Q: What does ML-hybrid DFT (HSE06) give for RbCsTlF5 (space group C2/c, no. 15)?
A: The estimated least direct gap with spin-orbit coupling is 5.3 eV.

Q: What does ML-DFT (r2SCAN) give for Sc4RhAl12 (space group Im-3m)?
A: The interband ε2 (0.5 eV) is 74.

Task: estimate the ML-HSE06 with spin–orbit coupling result for the In0.375Ga0.625P0.125Sb0.875–Cd0.6875Mg0.3125S0.9375Te0.0625 heterointerface on GaSb(001).
Answer: estimated second layer's gap 2.0 eV

Q: What does ML-r2SCAN shifted to the HSE06 gap give for ScTiSbO6 (space group P4_2nm, no. 102)?
A: The refractive index at 589 nm (across c) is 2.1.